According to ML-r2SCAN+rVV10, amorphous Ca84Si11La5 oxide (remark: a learned potential made the glass) has a Young's modulus of 72 GPa.
At the ML-HSE06 with spin–orbit coupling level, In0.125Ga0.875Sb/Al0.75Ga0.25N on GaN(0001) (remark: this method failed a lab check) shows an electron barrier from the first layer into the second of 0.88 eV.
According to ML-r2SCAN+U+rVV10, MnAu₂F₈ (space group P-1) has a formation energy of -1.65 eV per atom.
According to ML-HSE06 with spin–orbit coupling, the junction between MgS₀.₉₃₇₅Se₀.₀₆₂₅ and In₀.₁₈₇₅Al₀.₆₂₅Ga₀.₁₈₇₅P grown on GaAs(110) (remark: this method failed a lab check) has an electron barrier from the first layer into the second of -0.35 eV.
According to ML-r2SCAN, quasi-harmonic to first order, V₃Cr₃GaAu (space group Ia-3) has a mean linear thermal expansion at 300 K by r2SCAN of 12.4 10⁻⁶/K.
At the ML-r2SCAN level, Ba5Ag2In (space group Immm) shows a bulk modulus of 17.1 GPa.
According to ML-r2SCAN, Tl₂Se₂O₇ (space group C2/c) has an electronic permittivity of 3.41.
According to ML-DD-r2SCANH with spin-orbit coupling, WN2 (space group Fd-3m) has an estimated band gap of 1.49 eV.
According to ML-HSE06, an O_Se center in GaSe₂ (space group P1) (remark: further charges may be stable) has a transition level above valence band (0/-1) of 1.28 eV.
At the ML-r2SCAN level, NbMoPt2N4 (space group Cm) shows a shear modulus of 115 GPa.
According to ML-r2SCAN and r2SCAN+rVV10, NaYS₂ (space group R-3m) has a static dielectric constant of 12.0.
At the ML-r2SCAN+rVV10 with HSE06 band edges level, a CsCl-type LiTl(111)/cubic BAs(110) Schottky contact (remark: this method failed a lab check) shows an electron barrier of 1.50 eV.